Estimated by a model fitted to DFT

surrogate r2SCAN+rVV10 gives Re(0001) on BaF2(111) (fluorite structure) (remark: this method failed a lab check: a work of adhesion's change between two substrates) a work of separation (WoS) of 0.67 J m⁻². surrogate r2SCAN+rVV10 predicts that a Ta3N5(001) [Cmcm]/Sr2NBr(0001) [R-3m] junction has a work of interfacial separation of 0.45 J m⁻².